{"formula": "GaAs0.5625Sb0.4375/Al0.125Ga0.875As0.8125Sb0.1875 on GaAs(001)", "xc": "ML-HSE06 with spin–orbit coupling", "remark": "this method failed a lab check", "hole barrier from the first layer into the second [eV]": 0.36}